These calculated values have been blurred a little, so none is exact

Calculations on a vacancy of Si next to a vacancy of Si in 4H-SiC (P63mc) with approximate HSE06 hybrid DFT (remark: v_Si–v_Si(-2) can rearrange into a lower defect; v_Si can rearrange into a lower defect) yield a binding energy (positive if they attract) (v_Si(-1) + v_Si(-1) → v_Si–v_Si(-2)) of -0.58 eV.